Predictions of a model fitted to DFT:

Formula & Functional & Remark & Φ_Bn [eV] \\
\hline
film of Nb5Si3(110) on CaO(100), fit 2 & ML-r²SCAN+rVV10 with HSE06 band edges & this method failed a lab check & 1.24 \\
Cmcm ZrGe2(010) on I4/mmm Ba2ZnN2(001) & ML-r²SCAN+rVV10 with HSE06 band edges & this method failed a lab check & 0.52 \\
film of TiC(100) on Sr3P2O8(0001) & ML-r²SCAN+rVV10 with HSE06 band edges & this method failed a lab check & 4.90 \\
film of Ru2Si(001) on Ba3P2O8(0001) & ML-r²SCAN+rVV10 with HSE06 band edges & this method failed a lab check & 3.63 \\
film of Nd(0001) on Al2Ge2O7(100) & ML-r²SCAN+rVV10 with HSE06 band edges & this method failed a lab check; 4f levels left out & 0.75 \\
film of HfSi(110) on SiO2(100) (P4_12_12) & ML-r²SCAN+rVV10 with HSE06 band edges & this method failed a lab check & 3.14 \\
film of Mo(110) on BP(111)B & ML-r²SCAN+rVV10 with HSE06 band edges & this method failed a lab check & 1.01 \\
I4/m Nb21S8(100) on F-43m BeSe(100) & ML-r²SCAN+rVV10 with HSE06 band edges & this method failed a lab check & 1.51 \\
P63/mmc NiSb(0001) on Fm-3m RbH(100) & ML-r²SCAN+rVV10 with HSE06 band edges & this method failed a lab check & 0.68 \\
I4/mcm Fe2B(101) on R3m InSe(0001) & ML-r²SCAN+rVV10 with HSE06 band edges & this method failed a lab check & 0.09 \\
film of RuO2(100) on CsICl2(01-12) & ML-r²SCAN+rVV10 with HSE06 band edges & this method failed a lab check & 1.79 \\
I4/m Ti5Te4(110) on R32 Ga7Te10(01-12) & ML-r²SCAN+rVV10 with HSE06 band edges & this method failed a lab check & 0.82 \\
film of Ti3B4(001) on cubic GaN(110) & ML-r²SCAN+rVV10 with HSE06 band edges & this method failed a lab check & 0.74 \\
film of Ni3S2(01-12) on RuSi(100) & ML-r²SCAN+rVV10 with HSE06 band edges & this method failed a lab check & 0.44 \\
film of PdSb2(100) on CaAl4O7(110) & ML-r²SCAN+rVV10 with HSE06 band edges & this method failed a lab check & 2.69 \\
film of ZrAl3(001) on Sr2ZnN2(001) & ML-r²SCAN+rVV10 with HSE06 band edges & this method failed a lab check & 0.34 \\
film of LaZn5(10-10) on ZnAl2Se4(100) & ML-r²SCAN+rVV10 with HSE06 band edges & this method failed a lab check & 1.27 \\
film of Hf(0001) on Tb2O2Te(101) & ML-r²SCAN+rVV10 with HSE06 band edges & this method failed a lab check; 4f levels left out & 0.08 \\
Fm-3m Ca(111) on R-3c LaAlO3(0001) & ML-r²SCAN+rVV10 with HSE06 band edges & this method failed a lab check & 0.65 \\
Fm-3m Pt(110) on R-3 BaSnF6(01-12) & ML-r²SCAN+rVV10 with HSE06 band edges & this method failed a lab check & 1.81 \\
film of Pd3S(001) on PbO(100) & ML-r²SCAN+rVV10 with HSE06 band edges & this method failed a lab check & 1.03 \\
Cmcm ZrSi2(010) on P63/mmc MoS2(0001) & ML-r²SCAN+rVV10 with HSE06 band edges & this method failed a lab check & 0.47 \\
P63/mmc Er(10-10) on P63/mmc YSF(0001) & ML-r²SCAN+rVV10 with HSE06 band edges & this method failed a lab check; 4f levels left out & 0.25 \\
film of tetragonal MoO2(100) on ZnTe(100) & ML-r²SCAN+rVV10 with HSE06 band edges & this method failed a lab check & 2.09 \\
film of TmTl(100) on ZnGeAs2(110) & ML-r²SCAN+rVV10 with HSE06 band edges & this method failed a lab check; 4f levels left out & 0.52 \\
film of Co2MnSi(111) on Bi2TeO5(100) & ML-r²SCAN+rVV10 with HSE06 band edges & this method failed a lab check & 0.96 \\
film of rock-salt NbN(100) on CdTe(110) & ML-r²SCAN+rVV10 with HSE06 band edges & this method failed a lab check & 0.23 \\
film of PrCd(100) on Bi2SiO5(100) & ML-r²SCAN+rVV10 with HSE06 band edges & this method failed a lab check; 4f levels left out & 1.03 \\
R-3m Sb(0001) on Pnma SrCO3(001) & ML-r²SCAN+rVV10 with HSE06 band edges & this method failed a lab check & 4.36 \\
Fm-3m Au(111) on P63/mmc YCuO2(11-22), fit 2 & ML-r²SCAN+rVV10 with HSE06 band edges & this method failed a lab check & 2.81 \\
Pm-3m NiAl(110) on Pnma YScO3(100) & ML-r²SCAN+rVV10 with HSE06 band edges & this method failed a lab check & 2.49 \\
film of Ag(100) on SrCaGe(001) & ML-r²SCAN+rVV10 with HSE06 band edges & this method failed a lab check & 0.58 \\